Rough figures, taken from calculations and perturbed at random

## CuAu-I ordered InGaAs2 in P-4m2, indium vacancy, an ordered alloy
approximate HSE06 results
remark: v_In can rearrange into a lower defect
transition level above valence band (0/-1): -0.04 eV

## monoclinic HfO2 in P21/c, 1NN complex of the Hf monovacancy with S occupying one O site
approximate HSE06 results
remark: S_O–v_Hf(0) can rearrange into a lower defect; S_O–v_Hf can rearrange into a lower defect
0/-2 charge-state transition energy above the VBM: 3.62 eV

## HfZrO4 in Pc, Al_Hf-Ti_Hf complex, an ordered alloy
approximate HSE06 results
remark: Al_Hf–Ti_Hf can rearrange into a lower defect
0/-1 charge-state transition energy above the VBM: 1.28 eV

## bixbyite In2O3, Mo on In's site next to Si on In's site
approximate HSE06 results
transition level above valence band (+3/+2): 2.44 eV

## wurtzite AlN, Zn on the Al site beside C in place of one N atom
approximate HSE06 results
remark: C_N–Zn_Al(+3) has rearranged away from the named sites
E(+3/0) − E_VBM: 1.35 eV

## wurtzite GaN in P63mc, Li_Ga-Mn_Ga complex
approximate HSE06 results
-1/-2 ionization level above the VBM: 1.67 eV

## InGaZnO4 in P2/m, W on In's site next to a vacancy of Ga, an ordered alloy
approximate HSE06 results
remark: W_In–v_Ga can rearrange into a lower defect
thermodynamic +2/+1 level above the valence band: 0.43 eV

## low quartz (SiO2), complex of C at a site normally held by O and the S-on-O substitution at nearest-neighbour separation
approximate HSE06 results
remark: C_O–S_O(+3) may not be converged; the host may rearrange around C_O–S_O(+2)
+3/+2 thermodynamic level (from VBM): -0.4 eV

## C in Fd-3m, B_C-Si_C complex
approximate HSE06 results
transition level for +1/0 relative to the VBM: 0.07 eV

## MgO in Fm-3m, Ti_Mg-V_Mg pair
approximate HSE06 results
+2/+1 ionization level above the VBM: 0.24 eV

## cubic AlAs, Si replacing an Al atom paired with Te at an As site
approximate HSE06 results
ε(+2/0) referenced to the valence band edge: 1.04 eV

## bulk 2H-MoS2, nearest-neighbour pair of substitutional P on the S site and the F_S substitutional defect
approximate HSE06 results
remark: F_S–P_S(-2) has its parts in two layers; at or just beyond a band edge in HSE06
-1/-2 thermodynamic level (from VBM): 0.73 eV

## β-Ga2O3, complex of Be substituting for Ga and a Mg atom occupying a Ga site
approximate HSE06 results
remark: the host may rearrange around Be_Ga–Mg_Ga(+1)
location of ε(+1/0) above the valence band edge: 1.23 eV

## 4H-SiC, F substituting for C
approximate HSE06 results
thermodynamic charge transition level (0/-1) from the valence band: 3.18 eV

## cubic Y2O3 in Ia-3, nearest-neighbor pair of silicon on the yttrium site and calcium substituting for yttrium
approximate HSE06 results
thermodynamic +1/0 level above the valence band: 1.35 eV

## α-Al2O3 in R-3c, first-neighbour pair formed by Ti on the Al sublattice and one C atom in place of a host O atom
approximate HSE06 results
+3/+1 ionization level above the VBM: 2.45 eV

## bixbyite Sc2O3, single O vacancy with one H atom in an interstitial position as its nearest neighbour
approximate HSE06 results
remark: the atom fills the vacancy
+1/0 level relative to the VBM: 5.2 eV

## quartz-type GeO2, one Y atom in place of a host Ge atom immediately neighbouring an empty O lattice site
approximate HSE06 results
remark: a lower state of Y_Ge–v_O(+2) may be missing
energy of the +2/+1 transition above the valence band top: 1.06 eV

## β-Si3N4, Ge-on-Si substitution immediately neighbouring a single Ti atom replacing Si
approximate HSE06 results
transition level above valence band (0/-1): 3.89 eV

## 2H-WSe2, vacancy on the tungsten site beside a Cl_Se substitution
approximate HSE06 results
transition level above valence band (0/-1): 0.85 eV

## zircon, ZrSiO4, complex of one La atom in place of a host Zr atom and the F-on-O substitution at nearest-neighbour separation
approximate HSE06 results
remark: F_O–La_Zr(-2) has rearranged away from the named sites; the host may rearrange around F_O–La_Zr(-2)
position of the 0/-2 level above the VBM: 5.58 eV

## zincite (ZnO), one S atom in place of a host O atom with substitutional Na on the Zn site as its nearest neighbour
approximate HSE06 results
transition level above valence band (+3/+1): 1.16 eV

## zinc-blende BAs, C_As-V_B pair
approximate HSE06 results
ε(-2/-3) above the valence band maximum: 1.35 eV

## silicon, Au-on-Si substitution as a nearest neighbour of the Ge_Si substitutional defect
approximate HSE06 results
remark: at or just beyond a band edge in HSE06
+2/+1 charge-state transition energy above the VBM: -0.39 eV